Estimated by a model fitted to DFT

molybdenum monocarbide (10-10) (P-6m2) with a tungsten monoboride (001) (I4_1/amd) overlayer / ML-r²SCAN+rVV10 / work of separation 4.9 J/m²
ceria(111) (Fm-3m) with a tantalum dioxide (101) (P4_2/mnm) overlayer / ML-r²SCAN+rVV10 (remark: this method failed a lab check: work of separation) / work of separation 2.3 J/m²
silver subfluoride (01-11) (P-3m1) with a CoGa(110) (Pm-3m) overlayer / ML-r²SCAN+rVV10 / work of separation 1.9 J/m²
Fm-3m Ag(110) on P4/nmm BiOCl(001) / ML-r²SCAN+rVV10 (remark: this method failed a lab check: work of separation) / work of separation 0.5 J/m²